Estimated by a model fitted to DFT

When Si interstitial [+2] in Cu2O (Pn-3m) (cuprite) is calculated with estimated r2SCAN, the migration barrier is 0.91 eV.
We ran ML-estimated HSE06 on the Cl_N-Sc_Si pair in Si2N2O (Cmc21) and found that its binding energy associated with Cl_N(-2) + Sc_Si(-1) → Cl_N–Sc_Si(-3) is -0.51 eV.
When the N_i defect paired with a single Si atom replacing Al at nearest-neighbour distance in α-Al2O3 is calculated with ML-predicted HSE06 (remark: shallow levels aren't counted), the transition level above valence band (+2/+1) is 2.33 eV.
We ran ML-predicted HSE06 on the F_O substitutional defect and Be on the Ti sublattice side by side in tetragonal SrTiO3 (remark: shallow levels aren't counted) and found that its +1/-1 thermodynamic level below the CBM is 2.54 eV.
We ran ML-predicted HSE06 on a complex of N in place of one Si atom and a Pd_Si substitution in silicon (remark: shallow levels aren't counted) and found that its ε(0/-1) referenced to the valence band edge is 0.62 eV.
We ran ML-estimated HSE06 on P_i(-1) in CdTe (zinc-blende) and found that its migration enthalpy is 0.77 eV.
When the O monovacancy directly beside one Cu atom in an interstitial position in monoclinic Ga2O3 is calculated with estimated HSE06 (remark: shallow levels aren't counted), the position of the +1/-1 level above the VBM is 4.13 eV.
We ran estimated HSE06 on the Ga_B-Hf_B pair in h-BN (P63/mmc) and found that its binding energy, neutral complex from neutral partners is 0.62 eV.